Estimated by a model fitted to DFT

Task: estimate the ML-HSE06 result for the As_Hf substitutional defect immediately neighbouring Sn substituting for Hf in monoclinic HfO2.
Answer: binding energy when E_F lies at the host's own trapped hole's level 0.14 eV